Estimates for ideal, clean interfaces

At the ML-estimated r2SCAN+rVV10 level, Fm-3m VN(100) on Fm-3m LaSb(100) shows a separation work of 1.1 J/m².
According to ML-estimated r2SCAN+rVV10, Zn(0001)/CoSi2(110) (remark: this method has passed no lab check, and failed one on pairs that react) has an ideal work of separation (W_sep) of 2.1 J/m².